# Properties predicted by machine learning for materials that may not exist (not simulated directly)

compound & method & rigid work of separation [J m-2] \\
\hline
Bi (0001)/1L WS₂ contact & ML-r2SCAN+rVV10 & 0.28 \\
monolayer WSi2N4 on Ni(100) & ML-r2SCAN+rVV10 & 0.78 \\
monolayer PtSe2 on RuAl(110) & ML-r2SCAN+rVV10 & 1.81 \\
monolayer PtS2 on 1T-TaS2 & ML-r2SCAN+rVV10 & 0.28 \\
monolayer PtSe2 on ZrTe2 & ML-r2SCAN+rVV10 & 0.26 \\
PdBi₂/1L antimonene contact & ML-r2SCAN+rVV10 & 0.35 \\
graphite/1L TiS₃ contact & ML-r2SCAN+rVV10 & 0.33 \\
As (011̄2)/1L Bi₂Se₃ contact & ML-r2SCAN+rVV10 & 0.33 \\
Cd (101̄0)/1L GeS contact & ML-r2SCAN+rVV10 & 0.50 \\
In (101)/1L WS₂ contact & ML-r2SCAN+rVV10 & 0.40 \\
Y (0001)/1L Bi₂Te₃ contact & ML-r2SCAN+rVV10 & 3.52 \\
Os (101̄0)/1L GeSe contact & ML-r2SCAN+rVV10 & 3.71 \\
monolayer Sb2Te3 on ZrTe2 & ML-r2SCAN+rVV10 & 0.26 \\
monolayer PdSe2 on Rh(100) & ML-r2SCAN+rVV10 & 3.09 \\
Ta (100)/1L WSi₂N₄ contact & ML-r2SCAN+rVV10 & 0.81 \\
Ni (111)/1L SnSe contact & ML-r2SCAN+rVV10 & 1.70 \\